Machine-learning estimates, not calculations

According to ML-estimated r²SCAN+rVV10, P4/mmm PdHg(101) on P-6m2 GaSe(0001) (remark: this method failed a lab check: work of separation) has a work of separation of 0.45 J/m².
At the ML-estimated r²SCAN+rVV10 level, YB6(111) on a HoRh(111) substrate shows a work of separation of 2.99 J/m².